Surrogate-model predictions

Compound	System	Method	Energy released by the reaction Na_Si(0) + Ti_Si(0) → Na_Si–Ti_Si(0) [eV]
beta-Si3N4	Na on Si's site next to Ti on Si's site	estimated HSE06	0.52